# Learned estimates of DFT results for possibly hypothetical materials (not calculations)

ML-HSE06 on a learned potential's paths run on Ti4V3SbO18 [P1], V migration by the vacancy mechanism, charge: 1, path: the easiest finished: migration barrier = 2.31 eV